These calculated values have been blurred a little, so none is exact.

If approximate r2SCAN meta-GGA is used for Na migration by the interstitial mechanism in YOF (R-3m, rhombohedral, charge +1), the resulting migration barrier (within the (0 0 1) plane) is about 2.99 eV.
In this work, the binding energy (positive if they attract) (Nb_W(-1) + O_S(0) → Nb_W–O_S(-1)) for the Nb_W–O_S pair in tungstenite (WS2) (P63/mmc) at the approximate r2SCAN meta-GGA level is about 0.17 eV.
If you need the binding energy (positive if they attract) (between neutral defects) for the Ag_Zn–Na_Zn pair in zinc blende ZnS, approximate HSE06 hybrid DFT gives 0.8 eV.
Method: approximate HSE06 with spin–orbit coupling; property: shift of the electron barrier; structure: wide model 5 of the a-Ti0.50Si0.50/Si interface with C_Si in plane 4 (site 1, 4 Si in the first shell); value: about 0.1 eV.
Note on the Mg_Si–Cu_i pair in α-quartz SiO2 (P3221) (remark: Mg_Si–Cu_i(0) can rearrange into a lower defect; Mg_Si–Cu_i can rearrange into a lower defect): transition level above valence band (0/-1) with approximate HSE06 hybrid DFT is about 3.90 eV.
Density functional theory with approximate r²SCAN (VASP, relaxed, cells: 4, k points: 1) puts the segregation energy from the bulk for carbon replacing silicon at site 1 (surrounded by 2 Ge and 2 Si) in atomic layer 2 of sample 17 of an amorphous Ti0.50(Si,Ge)0.50 contact on Si0.5Ge0.5 at about -0.18 eV.
Approximate r²SCAN with HSE06 band edges predicts the hole barrier for the β-Ga2O3(100)/Cu interface (remark: this method failed its lab check) to be 3.61 eV.
For a Ge_Y center in cubic Y2O3 (remark: some electrons of Ge_Y(-2) may be the host's own; some electrons of Ge_Y(-3) may be the host's own), the approximate r2SCAN meta-GGA transition level above valence band (-2/-3) is about 4.4 eV.
Question: For the α-Ga2O3(0001)/Re interface (remark: this method failed its lab check), what is the electron barrier in approximate r²SCAN with HSE06 band edges? Answer: about 0.8 eV.
Approximate HSE06 hybrid DFT puts the migration barrier (along [0 0 1]) for Mg_i diffusion in α-quartz GeO2 (doubly positive) at about 0.00 eV.
Within the approximate HSE06 hybrid DFT approximation, the binding energy (positive if they attract) (between neutral defects) for the Al_Ga–Mg_Ga pair in beta-Ga2O3 (C2/m) takes the value -0.1 eV.
